compound & symmetry & case & theory & remark & result \\
\hline
fluorite-structured ThO$_{2}$(110)–Pd(111) interface & - & - & ML-r2SCAN+rVV10 with HSE06 band edges & - & electron barrier 3.83 eV \\
Ca$_{2}$GeSe$_{4}$ & Pnma, #62 & - & ML-r2SCAN and r2SCAN+rVV10 & - & electronic permittivity 5.04 \\
tetragonal SnHgNa₂Te₄ & #121 & (211)-oriented surface & ML-r2SCAN & - & surface energy 0.22 J/m2 \\
Au$_{5}$Sn/H-terminated diamond(001) Schottky junction & - & - & ML-r2SCAN with HSE06 band edges & this method failed a lab check & electron barrier 4.91 eV \\
MgTiVO$_{4}$ & P4$_{1}$22, #91 & (210) face, from the bulk band edges & ML-HSE06 & - & ionization energy 4.15 eV \\
In$_{0.125}$Al$_{0.875}$As$_{0.25}$Sb$_{0.75}$–In$_{0.3125}$Ga$_{0.6875}$Sb heterointerface, (001) orientation, at the in-plane lattice constant of InP & - & - & ML-HSE06 + spin-orbit coupling & this method failed a lab check & electron barrier from the first layer into the second -0.20 eV \\
ordered Cd$_{0.25}$Zn$_{0.75}$Se & P$\bar{4}$3m, #215 & - & ML-HSEsol & without LO-TO splitting & top optical phonon 219 cm-1 \\
Hf$_{9}$Zr$_{3}$Sc$_{4}$N$_{16}$ & Pccm, #49 & - & ML-r2SCAN & - & energy of formation -1.98 eV/atom \\
Nb$_{43}$B$_{36}$Co$_{17}$Mg$_{4}$ metallic glass & - & - & ML-r2SCAN & a learned potential made the glass & formation energy -0.23 eV/atom \\
Ag2O3 & Fdd2 & interstitial H & ML-r2SCAN with HSE06 band edges & further charges may be stable & transition level above valence band (+1/0) 1.65 eV \\
RhPt$_{3}$Sn$_{2}$ & Pmc2$_{1}$, #26 & - & ML-r2SCAN & - & energy of formation -0.41 eV/atom \\
a-Si$_{0.61}$Te$_{0.26}$Al$_{0.13}$O$_{1.09}$N$_{0.56}$ & - & - & ML-r2SCAN+rVV10 & a learned potential made the glass & density 3.59 g/cm³ \\